Estimates from a network trained on simulations for known or invented materials

* HgSnAl4C16N16 (P-3m1, #164): ML-HSE06+D3 estimated bandgap energy 3.26 eV
* RbLi2I3 (Cmcm, #63): ML-DD-r²SCANH with spin-orbit coupling estimated bandgap energy 6.22 eV
* La2CuSbS5 (Ima2): ML-hybrid DFT (HSE06) estimated bandgap energy 2.23 eV
* Mn4O3F5 (Pc): ML-hybrid DFT (HSE06) estimated bandgap energy 1.35 eV
* Cu2HgHfTe4 (I-42m, #121): ML-hybrid DFT (HSE06) estimated bandgap energy 1.40 eV
* Cs3La2YSn2Te6S3 (Cc, #9): ML-hybrid DFT (HSE06) estimated bandgap energy 1.64 eV
* Ca2HfZrP4 (P2/m, #10): ML-hybrid DFT (HSE06) estimated bandgap energy 0.00 eV
* ZnAs2 (P63/mmc, #194): ML-hybrid DFT (HSE06) estimated bandgap energy 0.00 eV
* TiMn6Ni6O17 (R-3): ML-hybrid DFT (HSE06) estimated bandgap energy 1.92 eV
* Zr3Cd2SnSe5S5 (R3, #146): ML-G0W0 with spin-orbit coupling estimated bandgap energy 1.20 eV
* HgLaSe2 (Fm-3m, #225): ML-HSE06 with spin-orbit coupling estimated bandgap energy 0.00 eV
* Ac2GeTe4 (R-3m, #166): ML-evGW0 estimated bandgap energy 2.03 eV
* Sb2O2(SeO3) (Aem2, #39): ML-hybrid DFT (HSE06) estimated bandgap energy 3.76 eV
* Ba9Ca2Si3Se17 (C2/m): ML-hybrid DFT (HSE06) estimated bandgap energy 2.89 eV
* Sr2ZnSb2O8 (C2/m, #12): ML-hybrid DFT (HSE06) estimated bandgap energy 3.74 eV
* Yb2NbSbO8 (I-4m2): ML-hybrid DFT (HSE06) estimated bandgap energy 4.53 eV